Estimated by a model fitted to DFT

{"compound": "rhombohedral RbSmS2(10-14) on top of tetragonal FeGa3(101)", "method": "ML-predicted r2SCAN+rVV10", "work of separation [J/m²]": 1.04}
{"compound": "P-3m1 TiS2(0001) on P63/mmc WSe2(0001)", "method": "ML-predicted r2SCAN+rVV10", "work of separation [J/m²]": 0.39}
{"compound": "α-Ti3AlC2(0001) on top of bcc Nb(110)", "method": "ML-predicted r2SCAN+rVV10", "work of separation [J/m²]": 4.28}
{"compound": "Fm-3m ScSb(100) on I4/mmm WSi2(101)", "method": "ML-predicted r2SCAN+rVV10", "work of separation [J/m²]": 1.51}
{"compound": "cubic LaH2(111) on top of hexagonal Ta5N6(0001)", "method": "ML-predicted r2SCAN+rVV10", "work of separation [J/m²]": 1.55}
{"compound": "cubic Cu3Au(100) on top of cubic LaS(100)", "method": "ML-predicted r2SCAN+rVV10", "work of separation [J/m²]": 1.76}
{"compound": "fcc Co(110) on top of monoclinic TiS3(001)", "method": "ML-predicted r2SCAN+rVV10", "remark": "this method failed a lab check: work of separation", "work of separation [J/m²]": 2.28}
{"compound": "Fm-3m Pb(100) on P63/mmc Ru2B3(10-11)", "method": "ML-predicted r2SCAN+rVV10", "work of separation [J/m²]": 1.85}
{"compound": "orthorhombic ScAlN2(010) [wurtzite (10-10)] on top of orthorhombic Bi2TeO5(100)", "method": "ML-predicted r2SCAN+rVV10", "work of separation [J/m²]": 1.2}
{"compound": "I-42m Cu2ZnGeS4(001) on Pa-3 PtP2(100)", "method": "ML-predicted r2SCAN+rVV10", "work of separation [J/m²]": 0.95}
{"compound": "orthorhombic NiSi(001) on top of tetragonal Ti5Se4(110)", "method": "ML-predicted r2SCAN+rVV10", "work of separation [J/m²]": 1.31}
{"compound": "Pbam Bi2Al4O9(010) on R-3c InF3(01-12)", "method": "ML-predicted r2SCAN+rVV10", "work of separation [J/m²]": 0.25}
{"compound": "cubic YPd3(100) on top of tetragonal InGaP2(100) [zincblende (110)]", "method": "ML-predicted r2SCAN+rVV10", "remark": "this method failed a lab check: work of separation", "work of separation [J/m²]": 2.56}
{"compound": "hexagonal Zn(0001) on top of orthorhombic Ag2BaSnS4(010)", "method": "ML-predicted r2SCAN+rVV10", "remark": "this method failed a lab check: work of separation", "work of separation [J/m²]": 0.38}
{"compound": "Re(0001) on top of ReO3(110)", "method": "ML-predicted r2SCAN+rVV10", "remark": "this method has passed no lab check, and failed one on pairs that react", "work of separation [J/m²]": 1.56}
{"compound": "MoSi2-type TaNi2(112) on top of rock-salt TbAs(100)", "method": "ML-predicted r2SCAN+rVV10", "work of separation [J/m²]": 2.56}